Estimated by a model fitted to DFT

Crystal, Symmetry, Case, Theory, Remark, Result
ordered Hf0.5Zr0.5O2, Pc, "complex formed by a scandium-for-hafnium substitution and the beryllium interstitial, compositionally ordered alloy", estimated DFT-HSE06, shallow levels aren't counted, E(+2/+1) - E_VBM 0.38 eV
monoclinic HfO2, P21/c, Ni on Hf's site next to Si on Hf's site, estimated DFT-HSE06, shallow levels aren't counted, E(-3/-4) - E_VBM 5.37 eV
4H-silicon carbide, -, complex formed by antisite carbon on the silicon sublattice and a titanium-for-silicon substitution, ML-predicted DFT-HSE06, shallow levels aren't counted, E(0/-1) - E_VBM 2.83 eV
β-gallium oxide, -, complex formed by a chlorine-for-oxygen substitution and the nickel interstitial, ML-predicted DFT-HSE06, shallow levels aren't counted, E(+2/+1) - E_VBM 2.81 eV
monoclinic zirconia, -, complex formed by an indium-for-zirconium substitution and a niobium-for-zirconium substitution, estimated DFT-HSE06, shallow levels aren't counted, E(0/-1) - E_VBM 4.02 eV
aluminum nitride, -, complex formed by a carbon-for-nitrogen substitution and a cadmium-for-aluminum substitution, estimated DFT-HSE06, shallow levels aren't counted, E(+4/+3) - E_VBM 0.8 eV
α-quartz silica, -, complex formed by a nitrogen-for-oxygen substitution and the copper interstitial, ML-predicted DFT-HSE06, shallow levels aren't counted, E(+1/0) - E_VBM 3.06 eV